Surrogate-model predictions for known or invented materials (not first-principles results):

With ML-HSE06+SOC, we obtain for the In₀.₃₁₂₅Al₀.₆₈₇₅As₀.₃₁₂₅P₀.₆₈₇₅/AlAs₁₋ₓPₓ (x = 0.4375) heterojunction, strained to In₀.₂₅Al₀.₇₅As (001) (remark: this method failed a lab check) a hole barrier from the first layer into the second of 0.0 eV.

With ML-HSE06+SOC, we obtain for the In₀.₂₅Al₀.₆₈₇₅Ga₀.₀₆₂₅P/Al₀.₁₂₅Ga₀.₈₇₅As₀.₉₃₇₅Sb₀.₀₆₂₅ heterojunction, strained to AlP₀.₅₆₂₅Sb₀.₄₃₇₅ (001) (remark: this method failed a lab check) a hole barrier from the first layer into the second of -0.7 eV.

With ML-HSE06+SOC, we obtain for the CdS₁₋ₓSeₓ (x = 0.5)/GaSb heterojunction, strained to InP (001) (remark: this method failed a lab check) a hole barrier from the first layer into the second of -1.8 eV.

With ML-HSE06+SOC, we obtain for AlAs0.375P0.625/InAs0.25P0.75 on GaP0.75Sb0.25(001) (remark: this method failed a lab check) a hole barrier from the first layer into the second of -0.7 eV.

Calculations on the In₀.₃₇₅Al₀.₀₆₂₅Ga₀.₅₆₂₅As₀.₁₂₅Sb₀.₈₇₅/Zn₀.₁₈₇₅Cd₀.₃₁₂₅Mg₀.₅Se heterojunction, strained to InP (001) with ML-HSE06+SOC (remark: this method failed a lab check) yield a hole barrier from the first layer into the second of 2.1 eV.

Calculations on the InₓGa₁₋ₓAs (x = 0.4375)/Al₀.₀₆₂₅Ga₀.₉₃₇₅As₀.₈₁₂₅P₀.₁₈₇₅ heterojunction, strained to GaAs (001) with ML-HSE06+SOC (remark: this method failed a lab check) yield a hole barrier from the first layer into the second of 0.3 eV.

Calculations on the GaAs₁₋ₓSbₓ (x = 0.375)/In₀.₅₆₂₅Al₀.₁₈₇₅Ga₀.₂₅As heterojunction, strained to AlP (001) with ML-HSE06+SOC (remark: this method failed a lab check) yield a hole barrier from the first layer into the second of 0.5 eV.

Calculations on the InₓGa₁₋ₓSb (x = 0.6875)/InₓAl₁₋ₓSb (x = 0.4375) heterojunction, strained to In₀.₈₁₂₅Al₀.₁₈₇₅Sb (001) with ML-HSE06+SOC (remark: this method failed a lab check) yield a hole barrier from the first layer into the second of 0.2 eV.